Predictions of a model fitted to DFT for real and hypothetical materials (not calculations).

| compound | space group | system | method | remark | result |
|---|---|---|---|---|---|
| non-crystalline Si₀.₉Sr₀.₁O₁.₂N₀.₄₇ | - | - | ML-DFT-r2SCAN | a learned potential made the glass | formation energy per atom -2.35 eV/atom |
| Hf2PdGe2 | C2/m | - | ML-DFT-r2SCAN | - | estimated energy gap 0.00 eV |
| Na₁₄Mn₂O₉ | P3̄ | Na hopping between interstitial positions, ion charge: 1, path: the easiest | ML-HSE06 on a learned potential's paths | - | barrier height for migration 0.67 eV |
| TlTa₃O₆(TeO₃)₂ | Pbcm | - | ML-DFT-r2SCAN | - | estimated energy gap 3.14 eV |
| Mg₃SbN | P2₁/m | - | ML-r²SCAN+rVV10 | - | electron effective mass 0.35 m₀ |
| a-Fe₇₈Si₁₄B₈ | - | - | ML-DFT-r2SCAN | a learned potential made the glass | gravimetric density 7.07 g/cm^3 |
| Sr4Ti3O10 | R-3m | Nb on Ti's site | ML-r²SCAN with HSE06 band edges | further charges may be stable | (+/0) thermodynamic transition level above the valence band edge 3.60 eV |
| CaNbVFeO₆ | P2/m | - | ML-r²SCANh | without LO-TO splitting | maximum zone-center phonon frequency (no LO-TO splitting) 771 cm⁻¹ |
| Ca₂IrO₂Cl | R3̄m | (0001) surface | ML-DFT-r2SCAN | - | ionization energy 5.41 eV |
| Mg₂₅SnSe₂₇ | Cm | I_Se, at the defect's most favorable μ limit | ML-r²SCAN+rVV10 with HSE06 band edges | further charges may be stable | energy of defect formation with the Fermi level at the gap centre 0.68 eV |
| Ca₂ZrRu₂ | I4/mmm | (001) surface | ML-DFT-r2SCAN | - | work function 2.63 eV |
| C2H10GaB5N2O10 | Pc | - | ML-r²SCAN+rVV10 | - | compression modulus 39.9 GPa |
| ScPtAl | P63/mmc | Al and Pt on each other's sites, charge: 0 | ML-DFT-r2SCAN | - | close anti-site pair energy 1.38 eV |
| BaZnSnSe₄ | Ama2 | - | ML-DFT-HSE06 | - | electronic dielectric constant 5.57 |
| SrCaSn₂O₆ | Pnma | (210) surface | ML-DFT-r2SCAN | - | γ_surf 1.40 J/m^2 |
| ScAl₃C₃(0001) deposited on ZrSi₂(001), fit 3 | - | - | ML-r²SCAN+rVV10 | this method failed a lab check | work of separation W_sep 1.76 J/m^2 |
| SrAl₂ThO₆ | I4̄2m | for T = 300 K | ML-DFT-r2SCAN | - | isotopically pure lattice thermal conductivity 7.1 W/m·K |
| Ca₆Ni₄Sn₂Ge₃ | Cc | (021) surface | ML-DFT-r2SCAN | - | γ_surf 0.89 J/m^2 |
| Mn₂Re₁₀CN₃ | Amm2 | - | ML-DFT-r2SCAN | - | estimated energy gap 0.00 eV |
| PtGe on O-terminated diamond(001) | - | - | ML-r²SCAN with HSE06 band edges | this method failed a lab check | n-type barrier height 3.10 eV |
| AgInSiS4 | I-4 | at 300 K | ML-DFT-r2SCAN | - | isotopically pure lattice thermal conductivity 2.06 W/m·K |
| Si0.875Ge0.125/Si0.34375Ge0.65625 on Si0.78125Ge0.21875(110) | - | - | ML-HSE06 with spin–orbit coupling | this method failed a lab check | ΔE_v (Si₀.₈₇₅Ge₀.₁₂₅ relative to Si₀.₃₄₃₇₅Ge₀.₆₅₆₂₅) -0.53 eV |
| KNaV₂Mo₂O₁₂ | P2₁ | Vac_O⁰, O-rich growth conditions | ML-r²SCAN+rVV10 | - | E_f 2.36 eV |
| AlV₄Te₁₂Mo₃Se₄ | Cm | - | ML-r²SCAN+rVV10 | - | formation energy from the elements -0.49 eV/atom |
| Ni₄ZnSi | Pnma | (101) surface | ML-RPBE | - | work function 4.47 eV |
| HfZrVTe2 | I4mm | Hf and V on each other's sites, charge: 0 | ML-DFT-r2SCAN | - | close anti-site pair energy 0.62 eV |
| Ca₃As₄ | Fdd2 | Ca vacancy (V_Ca) diffusion, path: the easiest | ML-HSE06 on a learned potential's paths | - | barrier height for migration 0.92 eV |
| Co₅Ga₂Sb | Pbam | (041) surface | ML-DFT-r2SCAN | - | E_ads(Cl) from r2SCAN -1.30 eV |
| Y₂C(101̄4) deposited on V₅Si₃(101), fit 2 | - | - | ML-r²SCAN+rVV10 | this method failed a lab check | work of separation W_sep 2.77 J/m^2 |
| non-crystalline SiO₂-P₂O₅-La₂O₃-BaO (molar ratio 77.5:12.7:2.9:6.9) | - | - | ML-r²SCAN+rVV10 | a learned potential made the glass | gravimetric density 2.71 g/cm^3 |
| Y6Sb3AsP2 | P-1 | - | ML-r²SCAN+rVV10 | - | shear modulus of elasticity 47.6 GPa |
| Ba₇Au₄P | Cm | - | ML-DFT-HSE06 | - | estimated energy gap 0.00 eV |